Approximate values from a learned model for real and hypothetical materials (not first-principles results):

ScAg4Si2 [Cmmm], (010)-oriented surface
functional: ML-DFT (r2SCAN)
WF: 4.08 eV

W3In8 [C2/m], (113)-oriented surface
functional: ML-DFT (r2SCAN)
E_surf: 0.90 J/m2

ZnGa2Al [P4/mmm]
functional: ML-DFT (r2SCAN)
intraband plasma frequency: 9.91 eV

ordered MgTe0.75S0.25 [Pmm2], T/K = 300
functional: ML-r²SCAN+rVV10
lattice thermal conductivity without isotope scattering: 8.6 W m⁻¹ K⁻¹

Ra2Ca2Bi2O [I4/mmm]
functional: ML-DFT (r2SCAN)
static dielectric constant: 21.8

Cs2Mg3S4 [P63/mmc], interstitial H
functional: ML-hybrid DFT (HSE06)
remark: further charges may be stable
donor level (+/0) above Ev: 2.20 eV

RbZnGaF6 [Imma]
functional: ML-DFT (r2SCAN)
mh*: 2.37 m_0

V5Ga2C3 [R-3m], (0001) surface
functional: ML-RPBE
fluorine adsorption energy calculated with the RPBE functional: -1.86 eV

TiNbPdCu [I4/mmm], (001) surface
functional: ML-DFT (r2SCAN)
WF: 4.56 eV

Ca4FeSn8 [Pmm2], (111) surface
functional: ML-DFT (r2SCAN)
WF: 3.69 eV

junction between β-AlGaO3 and β-AlInxGa1−xO3 (x = 0.25), pseudomorphic on β-AlGaO3(010)
functional: an ML model of a dielectric-dependent hybrid with spin–orbit coupling
remark: this method failed a lab check
valence-band offset (β-AlGaO3 minus β-AlIn0.25Ga0.75O3): 0.05 eV

Zn2PtGa3 [P6_3/mmc]
functional: ML-DFT (r2SCAN)
E_f: -0.24 eV/atom

TaAl3/AlGaN2(10-10) interface
functional: ML-r²SCAN with HSE06 band edges
remark: this method failed a lab check
electron injection barrier: 1.56 eV

anticotunnite lithium oxide, N replacing O (N_O)
functional: ML-hybrid DFT (HSE06)
remark: further charges may be stable
donor level (+/0) above Ev: 1.20 eV

F-43m InSb(110)/Pca2_1 Bi2MoO6(100) stack
functional: ML-r²SCAN+rVV10
remark: this method failed a lab check
work of interfacial separation: 0.55 J/m2

C49-TiSi2/CdSe(0001) interface
functional: ML-DFT (r2SCAN)
interfacial energy γ: 0.18 J/m2